# Machine-learning estimates for known or invented materials (not calculations)

| compound | method | remark | hole barrier from the first layer into the second [eV] |
|---|---|---|---|
| LaSc0.5In0.5O3/Ba0.5Pb0.5Zr0.75Ge0.25O3 on LaAlO3(001) | an ML model of a dielectric-dependent hybrid with spin–orbit coupling | this method failed a lab check | -0.60 |
| K0.5Ag0.5TaO3–LaInO3 heterointerface, coherently strained to (001)-oriented Ba0.5Pb0.5Zr0.5Sn0.5O3 | an ML model of a dielectric-dependent hybrid with spin–orbit coupling | this method failed a lab check | 0.22 |